compound, symmetry, functional, γ_surf [J m-2]
(104)-oriented intermetallic DyNb2Ga4 surface, I4/mmm, ML-DFT-r2SCAN, 1.73